Properties predicted by machine learning for materials that may not exist (not simulated directly)

Task: estimate the ML-r2SCAN+rVV10 with HSE06 band edges result for the AgMg(110)/corundum-structured Al2O3(0001) interface.
Answer: electron barrier height 3.60 eV

Task: estimate the ML-r2SCAN+rVV10 with HSE06 band edges result for Ta(110) on YPO4(100) (zircon structure).
Answer: electron barrier height 3.20 eV

Q: What does ML-r2SCAN+rVV10 with HSE06 band edges give for the Mo(110)/MoO3(100) interface?
A: The electron barrier height is 0.34 eV.

Task: estimate the ML-r2SCAN+rVV10 with HSE06 band edges result for the Pt(111)/K-terminated KMgF3(001) interface.
Answer: electron barrier height 6.27 eV

Q: What does ML-r2SCAN+rVV10 with HSE06 band edges give for TiN(001) on ScPO4(100) (zircon structure)?
A: The electron barrier height is 1.16 eV.

Task: estimate the ML-r2SCAN+rVV10 with HSE06 band edges result for Rh(001) on CaCO3(10−14) (calcite structure).
Answer: electron barrier height 4.00 eV

Q: What does ML-r2SCAN+rVV10 with HSE06 band edges give for the NiAl(110)/MgTiO3(10−14) interface?
A: The electron barrier height is 1.00 eV.

Q: What does ML-r2SCAN+rVV10 with HSE06 band edges give for RuAl(110) on PbWO4(101) (scheelite structure)?
A: The electron barrier height is 1.83 eV.